Machine-learning estimates, not calculations

Task: estimate the ML-r2SCAN+rVV10 result for Ta (110) [Im3̄m] deposited on ScAl₃ (110) [Pm3̄m].
Answer: work of separation W_sep 3.5 J/m^2

Task: estimate the ML-r2SCAN+rVV10 result for Os (101̄1) [P6₃/mmc] deposited on SrAl₄O₇ (110) [C2/c] (remark: this method failed a lab check: work of separation).
Answer: work of separation W_sep 1.9 J/m^2

Q: What does ML-r2SCAN+rVV10 give for PdTe₂ (0001) [P3̄m1] deposited on Ta (100) [Im3̄m]?
A: The work of separation W_sep is 2.9 J/m^2.

Q: What does ML-r2SCAN+rVV10 give for YCo₅ (0001) [P6/mmm] deposited on Ge₂As₂Te₅ (0001) [P3̄m1] (remark: this method failed a lab check: work of separation)?
A: The work of separation W_sep is 1.8 J/m^2.

Task: estimate the ML-r2SCAN+rVV10 result for Ba₃V₂O₈ (0001) [R3̄m] deposited on SiO₂ (101) [I4̄2d].
Answer: work of separation W_sep 0.6 J/m^2

Task: estimate the ML-r2SCAN+rVV10 result for TbTe (100) [Fm3̄m] deposited on BeO (101̄0) [P6₃mc] (remark: this method failed a lab check: work of separation).
Answer: work of separation W_sep 0.7 J/m^2

Task: estimate the ML-r2SCAN+rVV10 result for R-3m B6P(01-12) on Fm-3m K2S(111).
Answer: work of separation W_sep 0.3 J/m^2

Task: estimate the ML-r2SCAN+rVV10 result for Ti₂C (100) [Fd3̄m] deposited on CsPbBr₃ (100) [Pm3̄m] (remark: this method failed a lab check: work of separation).
Answer: work of separation W_sep 1.3 J/m^2

Q: What does ML-r2SCAN+rVV10 give for B₆As (011̄2) [R3̄m] deposited on Sr₂ZnN₂ (110) [I4/mmm]?
A: The work of separation W_sep is 2 J/m^2.

Task: estimate the ML-r2SCAN+rVV10 result for NaMgAs (101) [P4/nmm] deposited on BaZrO₃ (100) [Pm3̄m].
Answer: work of separation W_sep 1.5 J/m^2

Task: estimate the ML-r2SCAN+rVV10 result for Co (0001) [P6₃/mmc] deposited on Yb (111) [Fm3̄m].
Answer: work of separation W_sep 2.8 J/m^2

Q: What does ML-r2SCAN+rVV10 give for YPt₃ (111) [Pm3̄m] deposited on LaCuO₂ (011̄2) [R3̄m] (remark: this method failed a lab check: work of separation)?
A: The work of separation W_sep is 1.5 J/m^2.

Task: estimate the ML-r2SCAN+rVV10 result for NbIr₃ (110) [Pm3̄m] deposited on GaGeTe (0001) [R3̄m] (remark: this method failed a lab check: work of separation).
Answer: work of separation W_sep 1.6 J/m^2

Task: estimate the ML-r2SCAN+rVV10 result for Fe (111) [Im3̄m] deposited on PdGa (111) [P2₁3].
Answer: work of separation W_sep 3.9 J/m^2

Q: What does ML-r2SCAN+rVV10 give for AgCuS (110) [Cmcm] deposited on Cu₃TaSe₄ (110) [P4̄3m]?
A: The work of separation W_sep is 1 J/m^2.

Task: estimate the ML-r2SCAN+rVV10 result for Fd-3m YIr2(110) on Fm-3m Li3Sb(110) (remark: this method failed a lab check: work of separation).
Answer: work of separation W_sep 2.3 J/m^2